Machine-learning estimates for known or invented materials.

amorphous Si59Sc34Al7 oxynitride with 32% N by an ML model of a learned potential → volumetric mass density 3.0 g/cm³
Pt₆MnNb in P4/mmm, V_Nb⁰, Nb-rich by ML-DFT (r2SCAN) → ΔEf 3.2 eV
a-Si₀.₄₈Te₀.₄₂Zr₀.₁ by ML-r2SCAN+rVV10 (remark: a learned potential made the glass) → formation energy per atom -0.1 eV atom⁻¹
(112̄)-oriented SrSiAs₂O₈ surface in C2/m, from the bulk band edges by ML-DFT (r2SCAN) → ionization energy 8.2 eV
Sn solute in Mo at 800 K by ML-DFT (r2SCAN) → Gibbs free energy of grain boundary segregation -0.9 eV
Ag₂In₂Hf₂EuF₁₄ in P1̄ by ML-DFT (r2SCAN) → predicted band gap 0.0 eV
amorphous Sn46Si36Ag18 oxide by ML-r2SCAN with HSE06's shift (remark: a learned potential made the glass; this method failed a lab check) → predicted E_Tauc 3.0 eV
amorphous Ni53Hf32Bi15 oxide by ML-r2SCAN+rVV10 (remark: a learned potential made the glass) → volumetric mass density 8.1 g/cm³